Estimates for ideal, clean interfaces

According to ML-estimated r²SCAN+rVV10, Fm-3m YSb(100) on Imma BaAg2(011) has a work of separation of 0.88 J/m².
According to ML-estimated r²SCAN+rVV10, Ru(0001) on GeO2(100) (rutile structure) (remark: this method failed a lab check: a work of adhesion's change between two substrates) has a work of separation of 1.53 J/m².
At the ML-estimated r²SCAN+rVV10 level, Ta(110) with a Ta3B2(110) overlayer shows a work of separation of 5.98 J/m².
At the ML-estimated r²SCAN+rVV10 level, Nb2GaC(0001) with a Pd3Sn(111) overlayer shows a work of separation of 4.14 J/m².
According to ML-estimated r²SCAN+rVV10, Zr(0001) on top of rock salt-structured LiCl(001) (remark: this method failed a lab check: a work of adhesion's change between two substrates) has a work of separation of 0.52 J/m².
At the ML-estimated r²SCAN+rVV10 level, GeS2(001) with a SnO2(110) overlayer shows a work of separation of 0.23 J/m².
According to ML-estimated r²SCAN+rVV10, Cu2S(101) with a KH(100) overlayer has a work of separation of 0.73 J/m².
At the ML-estimated r²SCAN+rVV10 level, Ga2AsP(100) [zincblende (110)] with an YScO3(100) overlayer shows a work of separation of 1.42 J/m².
At the ML-estimated r²SCAN+rVV10 level, Ar(100) with a Fe(110) overlayer (remark: this method failed a lab check: work of separation) shows a work of separation of 0.12 J/m².
At the ML-estimated r²SCAN+rVV10 level, Rb2O(111) with a PdCoO2(01-15) overlayer (remark: this method failed a lab check: work of separation) shows a work of separation of 0.96 J/m².
According to ML-estimated r²SCAN+rVV10, Hf3AlN(010) with a Tm(10-10) overlayer has a work of separation of 3.2 J/m².
According to ML-estimated r²SCAN+rVV10, Cmcm YSi(010) on I4/mmm TiAl3(001) has a work of separation of 2.05 J/m².
According to ML-estimated r²SCAN+rVV10, ZrMo2(100) with a Cu(111) overlayer has a work of separation of 3.45 J/m².
At the ML-estimated r²SCAN+rVV10 level, PbBr2(100) with a CoSi(100) overlayer (remark: this method failed a lab check: work of separation) shows a work of separation of 0.78 J/m².
At the ML-estimated r²SCAN+rVV10 level, ZnGa2Se4(100) with a Ti2N(111) overlayer (remark: this method failed a lab check: work of separation) shows a work of separation of 2.01 J/m².
At the ML-estimated r²SCAN+rVV10 level, ZrSe2(0001) with an YGe(010) overlayer (remark: this method failed a lab check: work of separation) shows a work of separation of 1.46 J/m².
At the ML-estimated r²SCAN+rVV10 level, I4/mmm La2BiO2(103) on P4/mmm FePt(001) shows a work of separation of 2.1 J/m².
According to ML-estimated r²SCAN+rVV10, t-ZrO2(100) with a Mo3Te4(01-12) overlayer (remark: this method failed a lab check: work of separation) has a work of separation of 0.45 J/m².
At the ML-estimated r²SCAN+rVV10 level, Pmn21 WTe2(001) on Pbam Pb3O4(110) (remark: this method failed a lab check: work of separation) shows a work of separation of 0.33 J/m².
At the ML-estimated r²SCAN+rVV10 level, RbIO3(11-20) with a hexagonal BN(0001) overlayer shows a work of separation of 0.29 J/m².
At the ML-estimated r²SCAN+rVV10 level, HfSiS(001) with a Ti4O5(101) overlayer shows a work of separation of 1.69 J/m².
At the ML-estimated r²SCAN+rVV10 level, BaSrTi2O6(100) [perovskite (110)] with a BP(110) overlayer shows a work of separation of 1.71 J/m².
At the ML-estimated r²SCAN+rVV10 level, Fm-3m Cs2GeF6(111) on Pnma YScO3(110) shows a work of separation of 0.53 J/m².
At the ML-estimated r²SCAN+rVV10 level, Im-3m Fe(110) on I4/mmm Mn2Au(001) shows a work of separation of 4.13 J/m².
According to ML-estimated r²SCAN+rVV10, Mo3Si(100) with a Ta(100) overlayer has a work of separation of 4.85 J/m².
According to ML-estimated r²SCAN+rVV10, SrO(100) with a CaSO4(010) overlayer has a work of separation of 0.6 J/m².
According to ML-estimated r²SCAN+rVV10, Ti2AlN(0001) with a Hf2Ge(211) overlayer has a work of separation of 4.12 J/m².
At the ML-estimated r²SCAN+rVV10 level, CuZn(110) on Ta2C(0001) (anti-CdI2 structure) (remark: this method has passed no lab check, and failed one on pairs that react) shows a work of separation of 4.08 J/m².
According to ML-estimated r²SCAN+rVV10, Pm-3m ZrIr3(111) on P63/mmc Co(10-10) has a work of separation of 4.5 J/m².
At the ML-estimated r²SCAN+rVV10 level, Pm-3m FeNi3(110) on Pm-3m KMgF3(110) (remark: this method failed a lab check: work of separation) shows a work of separation of 0.66 J/m².
At the ML-estimated r²SCAN+rVV10 level, InF3(0001) with an Os(0001) overlayer (remark: this method failed a lab check: work of separation) shows a work of separation of 1.2 J/m².
At the ML-estimated r²SCAN+rVV10 level, ZrTe3(001) with a PtIn2(111) overlayer shows a work of separation of 0.8 J/m².